Calculated results with some random noise added

When interstitial vanadium diffusion in diamond-cubic carbon (net charge 0, unpaired electrons: 1) is calculated with approximate DFT-r2SCAN, the migration barrier for 3D diffusion is 1.82 eV.
When B(i) in hcp Co is calculated with approximate r2SCAN, the migration enthalpy (within the (0 0 1) plane) is 1.15 eV.